1. a-Sb26Se28Sn46: ML-r2SCAN with HSE06's shift (remark: a learned potential made the glass; this method failed a lab check) estimated Tauc bandgap Eg 0.27 eV
2. Ba2Ge3SiO10 (space group P21), carriers: electrons: ML-HSE06 with spin-orbit coupling where it matters, over all directions electron band mass 0.47 m_0
3. Si0.8125Ge0.1875/Si0.875Sn0.125, strained to Ge (001): ML-HSE06+SOC (remark: this method failed a lab check) hole barrier from Si0.8125Ge0.1875 into Si0.875Sn0.125 -0.03 eV
4. Mg4Zn2As3P3O21 (space group Cm), Mg and As on each other's sites, charge: 0: ML-DFT (r2SCAN) total energy change on exchanging the positions of two nearby atoms 2.85 eV
5. monoclinic Zn3Mo2O9 (001) covered by SiC (110) [F-43m]: ML-r2SCAN+rVV10 with HSE06 band edges hole barrier from SiC into Zn3Mo2O9 1.73 eV
6. a-Al0.68La0.26Sc0.06O1.5: ML-DFT (r2SCAN) (remark: a learned potential made the glass) total dielectric constant (electronic + ionic) 13.6
7. a-Si0.56Al0.3Zn0.14O1.71: ML-r2SCAN+rVV10 (remark: a learned potential made the glass) volumetric mass density 2.74 g/cm³
8. V3IrO9 (space group C2/c): ML-r2SCAN+U+rVV10 elastic shear modulus 26.7 GPa